Machine-learning estimates, not calculations

| Formula | Space group | Case | Functional | Hopping barrier for long-range diffusion [eV] |
|---|---|---|---|---|
| HfZrO4 | Pc | As migration by the interstitial mechanism, ordered ferroelectric, charge +3 | estimated HSE06 | 2.02 |